Estimates, from a fitted model

CdAg2Pd2Se6 has an ML-estimated formation enthalpy of -0.32 eV per atom at room temperature.